Machine-learning estimates, not calculations

ML-predicted r2SCAN+rVV10 predicts that fcc Co(110) on α-AlAsO4(10-12) (remark: this method failed a lab check: work of separation) has a work of separation (WoS) of 2.11 J/m2.
ML-predicted r2SCAN+rVV10 gives P63/mmc Mo2GaC(0001) on Pnma YF3(010) (remark: this method failed a lab check: work of separation) a work of separation (WoS) of 0.63 J/m2.
ML-predicted r2SCAN+rVV10 gives delafossite PtCoO2(0001) on oP10-CrB4(001) a work of separation (WoS) of 6.06 J/m2.
ML-predicted r2SCAN+rVV10 gives I4/mmm MoSi2(001) on R-3m RbNdSe2(0001) (remark: this method failed a lab check: work of separation) a work of separation (WoS) of 0.27 J/m2.